Approximate values from a learned model for known or invented materials

When non-crystalline SnGeSe (atomic ratio Sn:Ge:Se = 11:37:52) is calculated with ML-r²SCAN+rVV10 (remark: a learned potential made the glass), the energy of formation ΔEf is -0.19 eV per atom.
We ran ML-r2SCAN on KLi2InO3 (space group P1) (temperature: 300) and found that its isotope-pure κph at T = 300 K, averaged over directions (BTE, r2SCAN) is 2.06 W/(m·K).
When AsCs6K2P3Te8 (space group P-1) is calculated with ML-HSE06+D3, the formation energy is -0.76 eV per atom.
When YVO4 (100) with a Zn (0001) overlayer is calculated with ML-r²SCAN+rVV10 with HSE06 band edges, the Schottky barrier to the conduction band is 0.29 eV.
We ran ML-r2SCAN on the (010) IrRuY2Zn surface (space group Imm2) and found that its WF is 2.84 eV.
When C8H18Ag2I2N2 (space group P21/c) is calculated with ML-r²SCAN+rVV10, the electron effective mass is 0.94 m_0.
We ran ML-r2SCAN on the (110) surface of VCr2Sb6Pt3 (space group C2/c) and found that its WF is 4.70 eV.
We ran ML-r²SCAN+rVV10 on non-crystalline Al–W–O–N (35 at.% Al, 7.2 at.% W, 25.4 at.% O and 32.4 at.% N) (remark: a learned potential made the glass) and found that its Young's modulus is 183 GPa.
When Au and Ga on each other's sites in Ca6Au5Ga (space group Cmmm) (charge: 0) is calculated with ML-r2SCAN, the E_f (close antisite pair) is -0.10 eV.
When 2L-LiIO3 is calculated with ML-r²SCAN+rVV10 (remark: this method failed a lab check), the interlayer separation energy is 0.523 J/m2.
When AlO2Rb (space group I-42d) (at a temperature of 300 K) is calculated with ML-r2SCAN, the isotope-pure lattice thermal conductivity (LTC) is 2.74 W/(m·K).
We ran ML-r²SCAN+rVV10 on non-crystalline B:H (67 at.% B and 33 at.% H, ρ = 1.766 g/cm³) (remark: a learned potential made the glass) and found that its Young's modulus is 147 GPa.
We ran ML-r2SCAN on the (112) Ag2Pd5Sb surface (space group I4/mmm) and found that its surface energy γ is 1.30 J/m2.
We ran ML-HSE06 on C on Te's site in AgAl3As2Te2 (space group P-4m2) (remark: further charges may be stable) and found that its (0/−1) thermodynamic transition level above the valence band edge is 0.15 eV.
We ran ML-r²SCAN+rVV10 on the (210) surface of RbAuThTe3 (space group P4/m) and found that its surface energy γ is 0.44 J/m2.
When Fm-3m CoSi2(111) on Fd-3m C(110) is calculated with ML-r²SCAN+rVV10 (remark: this method failed a lab check), the work of interfacial separation is 3.99 J/m2.
When LiAlGe2Cl12 (space group P-1) is calculated with ML-r2SCAN, the estimated VBM–CBM gap is 4.14 eV.
When Ti3V on an a-SiO2 substrate is calculated with ML-r2SCAN (remark: a learned potential made the glass; this method failed a lab check), the WF_eff is 3.75 eV.
When non-crystalline Si–Mg–O–N (32.1 at.% Si, 9.1 at.% Mg, 30 at.% O and 28.8 at.% N) is calculated with ML-r²SCAN with HSE06's shift (remark: a learned potential made the glass; this method failed a lab check), the estimated E_Tauc is 5.14 eV.
When Fe3Ga3Si2 (space group P-1) is calculated with ML-r2SCAN, the formation energy is -0.07 eV per atom.
When the 3C-Ag (110)/tetragonal TeO2 (110) interface is calculated with ML-r²SCAN+rVV10 with HSE06 band edges (remark: this method failed a lab check), the Schottky barrier to the conduction band is 1.70 eV.
We ran ML-r2SCAN on C2Cr3In2Ta (space group P3m1) and found that its compression modulus is 134 GPa.
When MgO3Si (space group R-3) is calculated with ML-HSE06, the formation energy is -2.85 eV per atom.
We ran ML-r2SCAN on largely disordered TiZr on an a-ZrO2 substrate, with 7 O/nm² at the interface (remark: a learned potential made the glass; this method failed a lab check) and found that its WF_eff is 3.55 eV.